Estimates, from a fitted model

ErPS is described by an ML-estimated formation energy of -1.7 eV/atom.
Pm2F0.15O2.85 is described by an ML-estimated formation energy of -3.8 eV/atom.
AsSi2 is described by an ML-estimated formation energy of -0.14 eV/atom.
SnNbF7 is described by an ML-estimated formation energy of -2.9 eV/atom.
Ba5Ir3 is described by an ML-estimated formation energy of -0.20 eV/atom.
La2In17 is described by an ML-estimated formation energy of -0.27 eV/atom.
Cu2SeO3 is described by an ML-estimated formation energy of -0.65 eV/atom.